Surrogate-model predictions for possibly hypothetical materials

F-43m InAs(110) on P63/mmc MoSe2(0001); ML-r²SCAN+rVV10 with HSE06 band edges; valence band offset (InAs relative to MoSe2): 0.23 eV
cubic zinc selenide (110)/PbFCl-type lanthanum fluorosulfide (101), lattice match 3; ML-r²SCAN+rVV10 with HSE06 band edges; valence band offset (ZnSe relative to LaSF): 1.02 eV
scheelite-type SrZnF4(001)/cubic calcium oxide (100); ML-r²SCAN+rVV10 with HSE06 band edges; valence band offset (SrZnF4 relative to CaO): -3.58 eV
tetragonal InGaAs2(100) [zincblende (110)]/scheelite-type CaZnF4(112); ML-r²SCAN+rVV10 with HSE06 band edges; valence band offset (InGaAs2 relative to CaZnF4): 5.38 eV
cubic lanthanum hafnate (110)/perovskite SrBiO3(010); ML-r²SCAN+rVV10 with HSE06 band edges; valence band offset (La2Hf2O7 relative to SrBiO3): -1.35 eV
trigonal magnesium chloride (0001)/rhombohedral Sb2TeSe2(0001); ML-r²SCAN+rVV10 with HSE06 band edges; valence band offset (MgCl2 relative to Sb2TeSe2): -4.04 eV
I41/a BaWO4(101) on P-3m1 La2O2S(0001); ML-r²SCAN+rVV10 with HSE06 band edges; valence band offset (BaWO4 relative to La2O2S): -2.09 eV
hexagonal gallium nitride (11-20)/orthorhombic barium chloride (001); ML-r²SCAN+rVV10 with HSE06 band edges; valence band offset (GaN relative to BaCl2): 1.74 eV
Pna21 ZnSiN2(010) on P-3m1 Mg3Nb6O11(0001); ML-r²SCAN+rVV10 with HSE06 band edges; valence band offset (ZnSiN2 relative to Mg3Nb6O11): -2.48 eV
cubic lead titanate (100)/MgGa2Te4(100) (I-4); ML-r²SCAN+rVV10 with HSE06 band edges; valence band offset (PbTiO3 relative to MgGa2Te4): 0.31 eV
P21/c ZrO2(11-1) on I41/a HfGeO4(112); ML-r²SCAN+rVV10 with HSE06 band edges; valence band offset (ZrO2 relative to HfGeO4): 0.27 eV
tetragonal thulium oxyiodide (001)/tetragonal InGaP2(100) [zincblende (110)]; ML-r²SCAN+rVV10 with HSE06 band edges (remark: 4f levels left out); valence band offset (TmOI relative to InGaP2): -1.41 eV
tetragonal potassium tetrafluoroaluminate (001)/ferroelectric orthorhombic hafnium oxide (100); ML-r²SCAN+rVV10 with HSE06 band edges; valence band offset (KAlF4 relative to HfO2): 0.54 eV
Fm-3m Ba2MgWO6(100) on P4/nmm SrHCl(001); ML-r²SCAN+rVV10 with HSE06 band edges; valence band offset (Ba2MgWO6 relative to SrHCl): 0.34 eV
orthorhombic Ag2BaSnSe4(010)/cubic barium stannate (100), lattice match 4; ML-r²SCAN+rVV10 with HSE06 band edges; valence band offset (Ag2BaSnSe4 relative to BaSnO3): 2.98 eV
monoclinic strontium metaniobate (101)/orthorhombic platinum dioxide (110); ML-r²SCAN+rVV10 with HSE06 band edges; valence band offset (SrNb2O6 relative to PtO2): -1.19 eV
Pnma CaTiO3(010) on P-3m1 TiS2(0001); ML-r²SCAN+rVV10 with HSE06 band edges; valence band offset (CaTiO3 relative to TiS2): -0.93 eV
Fm-3m MgSe(100) on I4/mmm Rb2HgO2(110), fit 3; ML-r²SCAN+rVV10 with HSE06 band edges; valence band offset (MgSe relative to Rb2HgO2): 1.76 eV
monoclinic SrBi2O4(100)/cubic indium phosphide (110), lattice match 2; ML-r²SCAN+rVV10 with HSE06 band edges; valence band offset (SrBi2O4 relative to InP): -1.52 eV
P42/mnm GeO2(110) on P-43m Cu3TaS4(100); ML-r²SCAN+rVV10 with HSE06 band edges; valence band offset (GeO2 relative to Cu3TaS4): -2.99 eV
P-3m1 CaMg2Bi2(10-11) on R-3m KLuS2(10-14); ML-r²SCAN+rVV10 with HSE06 band edges; valence band offset (CaMg2Bi2 relative to KLuS2): 2.70 eV
cubic MgRh2O4(111)/monoclinic indium tantalate (110); ML-r²SCAN+rVV10 with HSE06 band edges; valence band offset (MgRh2O4 relative to InTaO4): 1.96 eV
P-AuBr(001)/cubic cesium hydride (100); ML-r²SCAN+rVV10 with HSE06 band edges; valence band offset (AuBr relative to CsH): -1.30 eV
tetragonal magnesium fluoride (101)/Mg2AsN3(100) (Cmc21); ML-r²SCAN+rVV10 with HSE06 band edges; valence band offset (MgF2 relative to Mg2AsN3): -4.10 eV